Estimated by a model fitted to DFT

Be on Hf's site next to F on O's site in baddeleyite-type HfO2 was studied in ML-HSE06 (remark: shallow levels aren't counted), where its (+1/-1) level measured from the valence band maximum equals 1.13 eV.